All results below come from a machine-learned surrogate that estimates what the named method would give; none is a calculation or measurement. Some random noise has been added.

The ML-DFT-HSE06 prediction for the trapping energy (energy released when the neutral cluster binds one more neutral interstitial) of a vacant site bordered by four Ge in substitutional positions in Si-I after capturing an extra B atom between lattice sites is about 6.7 eV.
For the work of separation (relaxed, with the impurity staying on whichever surface gives the lower energy) for Nb(110) in contact with ZrO2(101) (tetragonal zirconia structure) across an interface containing 0.33 ML of H (remark: this method failed a lab check: a work of adhesion's change between two substrates), the ML-r2SCAN+rVV10 value is 1.7 J m⁻².
If ML-DFT-HSE06 is used for a pair made of an interstitial Na atom and a substitutional Pt impurity in diamond cubic elemental silicon, the resulting complex binding energy (> 0 is attractive) for neutral pair from neutral constituents is 1.2 eV.
Estimated pair binding energy for an added S atom on top of the layer adjacent to Si on the S sublattice in single-layer MoS2 (remark: all defects neutral) (ML-DFT-HSE06): 2.3 eV.
Within the ML-DFT-r2SCAN approximation, the work of separation after relaxation for Cr(110) on TaN(110) (rock salt structure) with P at 0.17 monolayer coverage between them (remark: not checked against measurements) takes the value about 3.9 J m⁻².
Entry for S at a site normally held by Si at the boundary between Si(111) and a film of Rh2Sn (remark: an idealized interface): ML-DFT-r2SCAN bulk-to-interface transfer energy (dopant energy at the best interface site minus that in the semiconductor) = about -1.8 eV.
System: NbPt2 on Si(110) with Sn occupying one Si site at the interface (remark: an idealized interface); functional: ML-DFT-r2SCAN; segregation energy per atom (most stable interface position minus a position inside the semiconductor): about -0.4 eV.
For reference, the ML-DFT-r2SCAN work of separation for CuPd(110) on SiO2(111) (α-cristobalite structure) with 7.6 atoms of N per square nanometre trapped beneath the film (remark: not checked against measurements) is 0.5 J m⁻².
For the Ca(111)/Ti-ended Ti2AlC(0001) (211 MAX structure) boundary decorated with 1.71 ML of O (remark: not checked against measurements), ML-DFT-r2SCAN gives the relaxed work of separation (impurity left on the energetically preferred surface) as about 2.7 J m⁻².
The ML-DFT-r2SCAN number for the interfacial segregation energy of a single Mn interstitial at the NiGe/Ge(001) interface (remark: an idealized interface) is -2.4 eV.
The ML-DFT-r2SCAN functional places the interface segregation energy for substitutional As at the plane of contact between PdGa5 and Si(110) (remark: an idealized interface) at -1.05 eV.
In ML-r2SCAN+rVV10, the relaxed work of separation (cost per unit area of detaching the film, with the impurity on the more favourable face) associated with an overlayer of Ir(001) on RuB2(110) (ruthenium diboride structure) with an amount of O equivalent to 1 ML at the buried interface (remark: this method has passed no lab check, and failed one on pairs that react) is 0.9 J m⁻².
Here the interfacial segregation energy for substitutional B at the boundary between Si(001) and a film of BaGe6 (remark: an idealized interface) is given by ML-DFT-r2SCAN as -0.6 eV.
The table lists the ML-DFT-r2SCAN segregation energy for an extra Cl atom between lattice sites at the SiGe(001) face beneath a layer of NiAs (remark: an idealized interface) as about -3.6 eV.
For a system consisting of the Au–Sb complex (Au_{i}–Sb_{O}) in zircon (ZrSiO4), the ML-DFT-HSE06 binding energy of the complex (neutral pair from neutral constituents, energy released on pairing) is 1.6 eV.
